Surrogate-model predictions

Within ML-estimated r²SCAN+rVV10, P63/mcm Y5Si3(10-10) on P63/mmc SrAgP(10-10) (remark: this method failed a lab check: work of separation) is found to have a work of separation of 1.67 J/m².
Within ML-estimated r²SCAN+rVV10, LuPO4(110) with a Fe3Al(100) overlayer (remark: this method failed a lab check: work of separation) is found to have a work of separation of 1.06 J/m².
Within ML-estimated r²SCAN+rVV10, Pm-3n V3Sn(110) on P-3m1 Zr5Te6(11-20) is found to have a work of separation of 3.27 J/m².
the MnP-structured IrSi(011)–Ca(111) interface was studied in ML-estimated r²SCAN+rVV10 (remark: this method has passed no lab check, and failed one on pairs that react), where its work of separation equals 2.72 J/m².
Within ML-estimated r²SCAN+rVV10, Au(110) with a ZrIr3(100) overlayer is found to have a work of separation of 3.88 J/m².
P4/mmm MnPt(101) on Pnma GdScO3(110) was studied in ML-estimated r²SCAN+rVV10 (remark: this method failed a lab check: work of separation), where its work of separation equals 1.49 J/m².
Within ML-estimated r²SCAN+rVV10, Fd-3m LaNi2(100) on P63/mmc Ti(0001) is found to have a work of separation of 3.62 J/m².
Within ML-estimated r²SCAN+rVV10, P63/mmc Ti(10-11) on Cmcm YSi(001) is found to have a work of separation of 2.92 J/m².